# Neural-network predictions for possibly hypothetical materials

O6 Sb2 W1 in Aea2, #41 by ML-r²SCAN → hole effective mass mh* 2.30 m₀
amorphous Ge23Te23Se54 by ML-r2SCAN+rVV10 (remark: a learned potential made the glass) → density 4.54 g/cm³
Ba3 Rh6 Sr2 V2 in Pm-3m, #221 by ML-PBEsol+SOC → electron-phonon resistivity at 300 K 47 μΩ·cm
Ag1 Al2 La3 in P4/mmm, #123 by ML-r²SCAN → modulus of rigidity 23.7 GPa
Cl2 I2 Rb2 Sr1 in P3m1, #156 by ML-r²SCAN → high-frequency dielectric constant ε∞ 2.65
AgBaCdTe3 in C2/m, (100) surface by ML-r2SCAN+rVV10 → E_vac − EF 5.00 eV
Ag1 F6 K2 Rh1 in Fm-3m, #225 by ML-r²SCAN → electron effective mass 1.15 m₀
Cu3 O1 P1 Se3 in Cm, #8, Cr(Cu), in the growth limit that most favours this defect by ML-r2SCAN with HSE06 band edges (remark: further charges may be stable) → defect formation enthalpy with the Fermi energy at midgap 3.83 eV